Properties predicted by machine learning for real and hypothetical materials:

amorphous silicon aluminum barium oxide (Al/(Si+Al+Ba) = 0.3, Ba/(Si+Al+Ba) = 0.14); ML-r²SCAN with HSE06's shift (remark: a learned potential made the glass; this method failed a lab check); estimated Tauc bandgap Eg 6.51 eV
amorphous (Hf0.67Zr0.33)O2; ML-r²SCAN with HSE06's shift (remark: a learned potential made the glass; this method failed a lab check); estimated Tauc bandgap Eg 5.25 eV
amorphous In9Ag6Te85; ML-r²SCAN with HSE06's shift (remark: a learned potential made the glass; this method failed a lab check); estimated Tauc bandgap Eg 0.44 eV
amorphous tungsten silicon oxide (Si/(W+Si) = 0.45); ML-r²SCAN with HSE06's shift (remark: a learned potential made the glass; this method failed a lab check); estimated Tauc bandgap Eg 4.25 eV
amorphous Ta55Bi29Ga16 oxide; ML-r²SCAN with HSE06's shift (remark: a learned potential made the glass; this method failed a lab check); estimated Tauc bandgap Eg 4.27 eV
amorphous Sb-S-Se (38 at.% S and 18 at.% Se, balance Sb); ML-r²SCAN with HSE06's shift (remark: a learned potential made the glass; this method failed a lab check); estimated Tauc bandgap Eg 1.44 eV
amorphous silicon germanium phosphorus oxide (Ge/(Si+Ge+P) = 0.15, P/(Si+Ge+P) = 0.14); ML-r²SCAN with HSE06's shift (remark: a learned potential made the glass; this method failed a lab check); estimated Tauc bandgap Eg 6.21 eV
amorphous SiAlON (37.9 at.% Si, 2.4 at.% Al, 20.3 at.% O and 39.4 at.% N); ML-r²SCAN with HSE06's shift (remark: a learned potential made the glass; this method failed a lab check); estimated Tauc bandgap Eg 4.94 eV
amorphous Si3Se; ML-r²SCAN with HSE06's shift (remark: a learned potential made the glass; this method failed a lab check); estimated Tauc bandgap Eg 1.48 eV
amorphous silicon boron strontium oxide (B/(Si+B+Sr) = 0.27, Sr/(Si+B+Sr) = 0.26); ML-r²SCAN with HSE06's shift (remark: a learned potential made the glass; this method failed a lab check); estimated Tauc bandgap Eg 6.61 eV
amorphous GeNbAlON (13.7 at.% Ge, 12.1 at.% Nb, 7.7 at.% Al, 61.2 at.% O and 5.3 at.% N); ML-r²SCAN with HSE06's shift (remark: a learned potential made the glass; this method failed a lab check); estimated Tauc bandgap Eg 4.17 eV
amorphous S-Si-Se (29 at.% Si and 26 at.% Se, balance S); ML-r²SCAN with HSE06's shift (remark: a learned potential made the glass; this method failed a lab check); estimated Tauc bandgap Eg 2.86 eV
amorphous Y59Hf41 oxynitride with 41% N; ML-r²SCAN with HSE06's shift (remark: a learned potential made the glass; this method failed a lab check); estimated Tauc bandgap Eg 3.36 eV
amorphous LaHfNbON (18.6 at.% La, 14.5 at.% Hf, 4.1 at.% Nb, 54.7 at.% O and 8.2 at.% N); ML-r²SCAN with HSE06's shift (remark: a learned potential made the glass; this method failed a lab check); estimated Tauc bandgap Eg 3.82 eV
amorphous SiSrMgON (32.8 at.% Si, 4.7 at.% Sr, 2 at.% Mg, 36.9 at.% O and 23.6 at.% N); ML-r²SCAN with HSE06's shift (remark: a learned potential made the glass; this method failed a lab check); estimated Tauc bandgap Eg 5.23 eV
amorphous tin silicon germanium oxide (Sn0.53Si0.24Ge0.23O2); ML-r²SCAN with HSE06's shift (remark: a learned potential made the glass; this method failed a lab check); estimated Tauc bandgap Eg 3.11 eV
amorphous Se-S-As (36 at.% S and 20 at.% As, balance Se); ML-r²SCAN with HSE06's shift (remark: a learned potential made the glass; this method failed a lab check); estimated Tauc bandgap Eg 1.77 eV
amorphous silicon bismuth oxide (Bi/(Si+Bi) = 0.35); ML-r²SCAN with HSE06's shift (remark: a learned potential made the glass; this method failed a lab check); estimated Tauc bandgap Eg 4.41 eV
amorphous N51Ti49 oxynitride with 15% N; ML-r²SCAN with HSE06's shift (remark: a learned potential made the glass; this method failed a lab check); estimated Tauc bandgap Eg 3.52 eV
amorphous PBON (27.7 at.% P, 10.2 at.% B, 17.4 at.% O and 44.7 at.% N); ML-r²SCAN with HSE06's shift (remark: a learned potential made the glass; this method failed a lab check); estimated Tauc bandgap Eg 4.83 eV
amorphous boron strontium oxide (B0.81Sr0.19O1.405); ML-r²SCAN with HSE06's shift (remark: a learned potential made the glass; this method failed a lab check); estimated Tauc bandgap Eg 7.01 eV
amorphous silicon strontium calcium aluminum oxide (Sr/(Si+Sr+Ca+Al) = 0.13, Ca/(Si+Sr+Ca+Al) = 0.1, Al/(Si+Sr+Ca+Al) = 0.07); ML-r²SCAN with HSE06's shift (remark: a learned potential made the glass; this method failed a lab check); estimated Tauc bandgap Eg 6.65 eV
amorphous Y77Al23 oxynitride with 40% N; ML-r²SCAN with HSE06's shift (remark: a learned potential made the glass; this method failed a lab check); estimated Tauc bandgap Eg 3.38 eV
amorphous As45Ge14Te28S13; ML-r²SCAN with HSE06's shift (remark: a learned potential made the glass; this method failed a lab check); estimated Tauc bandgap Eg 0.82 eV